ML-r²SCAN gives the ZrVSi–Ga2AsSb(001) interface an interface energy of 0.16 J/m². ML-r²SCAN with HSE06 band edges predicts that Rh on Ti's site in Pb5Zr4TiO15 (Cm) (in the growth that favours it most) (remark: further charges may be stable) has a formation energy with Fermi level in mid gap of 0.42 eV. ML-GGA-PBEsol gives orthorhombic Fe4CaSi2(0 1 0) (Pnnm, orthorhombic) a work function of 2.99 eV. ML-DD-RSH-CAM gives U vacancy in Rb4SrU3S12 (Im-3m) (remark: further charges may be stable) a transition level above valence band (0/-1) of 1.30 eV. ML-r²SCAN and HSE06 predicts that rhombohedral Sc2Cu2Si4O13 (R3m, rhombohedral) has an electronic permittivity of 2.91. ML-r²SCAN gives orthorhombic Ni2Sc7S2 (Imm2, orthorhombic) a formation energy of -0.95 eV/atom. ML-r²SCAN predicts that the (10-12) surface of VSi2 (P6222) has a work function of 4.48 eV. ML-r²SCAN gives HfGeVN4 (P-31m) a bulk modulus of 148 GPa. ML-r²SCAN gives monoclinic AlSr2NO6 (C2/m, monoclinic) an electron effective mass of 1.25 m_e. ML-r²SCAN+rVV10 with HSE06 band edges gives interstitial H in Al4SnSe7 (Pc) (in the growth that favours it most) (remark: further charges may be stable) a formation energy with Fermi level in mid gap of 1.45 eV. ML-r²SCAN+rVV10 with HSE06 band edges gives the monolayer PbI2/TiN(110) interface (remark: this method failed a lab check) an electron barrier of 0.61 eV. ML-r²SCAN predicts that AlBr (Cmcm) has a formation energy of -0.63 eV/atom. ML-r²SCAN+rVV10 with HSE06 band edges gives a Cd(0001)/BaO(001) stack an electron barrier of 1.43 eV. ML-r²SCAN+rVV10 predicts that Nb(110) on MoB(112) (α-MoB structure) (remark: this method failed a lab check) has a work of separation of 4.79 J/m². ML-r²SCAN gives cubic Zr4O (Pm-3m, cubic) a bulk modulus of 131 GPa. ML-r²SCAN gives monoclinic Zr2PdTb2(2 0 -1) (C2/m, monoclinic) a work function of 3.22 eV. ML-r²SCAN gives Ta3SnN (Amm2) a shear modulus of 65 GPa. ML-r²SCAN, quasi-harmonic to first order predicts that hexagonal Co3Fe3Mo2 (P-6m2, hexagonal) has a mean linear thermal expansion at 300 K by r2SCAN of 10.2 10⁻⁶/K. ML-r²SCAN+rVV10 predicts that glassy Al0.56Zr0.44O0.738N0.655 (remark: a learned potential made the glass) has a formation energy of -2.45 eV/atom. ML-r²SCAN gives glassy 61MgO-29.9Al2O3-9.1SiO2 (mol%) (remark: a learned potential made the glass) a formation energy of -2.99 eV/atom. ML-r²SCAN gives orthorhombic TaZnSi (Cmcm, orthorhombic) a resistivity at 300 K of 22.2 μΩ cm. ML-r²SCAN+U gives tetragonal Rh2CuO4 a shear modulus of 49 GPa. ML-r²SCAN gives glassy Si27Se66S7 (remark: a learned potential made the glass) a static dielectric constant of 5.71. ML-r²SCAN+rVV10 predicts that monoclinic Ga4BaO7(2 0 1) (C2/c, monoclinic) has a surface energy of 1.21 J/m2. ML-r²SCAN+rVV10 on a learned potential's paths predicts that Li_{i} diffusion in orthorhombic CdLiNaI4 (Imma, orthorhombic) (ion charge: 1, path: the easiest) has a migration barrier of 0.17 eV. ML-r²SCAN gives tetragonal Ru4Ti5Zr (P4/mmm, tetragonal) a plasma frequency of 3.36 eV. ML-r²SCAN+rVV10 predicts that glassy Ge26Sb12Te62 (remark: a learned potential made the glass) has a formation energy of 0.05 eV/atom. ML-r²SCAN predicts that MnSnBi8S14 (P21/m) has a static dielectric constant of 67. ML-RPBE gives tetragonal RhCo2YbCa(1 0 1) (P4/mmm, tetragonal) an adsorption energy of OH by RPBE of -1.49 eV. ML-DD-RSH-CAM predicts that Nb_{Ti} in tetragonal TiPbO3 (P4mm, tetragonal) (remark: further charges may be stable) has a transition level above valence band (+1/0) of 2.90 eV. ML-r²SCAN on a learned potential's paths predicts that nitrogen vacancy hopping in cubic Hf4N3 (I-43m, cubic) (path: the easiest) has a migration barrier of 3.16 eV. ML-HSE predicts that tetragonal InBa3Se4Cl(1 1 2) (I4/mcm, tetragonal) (from the bulk band edges) has an ionization potential of 5.81 eV.